compound	symmetry	case	method	result
CdCs2SnTe4	I-42m	-	ML-r²SCAN and r²SCAN+rVV10	ion-clamped dielectric constant 6.26
C5MnTh3	Fdd2	neutral vacant manganese site, Mn-rich	ML-r2SCAN	defect formation enthalpy ΔHf 1.38 eV
Be2S16Si7	I-42m	-	ML-HSE06	formation energy -0.75 eV atom⁻¹
HfS3 (hafnium trisulphide)	P21/m	(100) surface	ML-r²SCAN+rVV10	surface energy 0.28 J m-2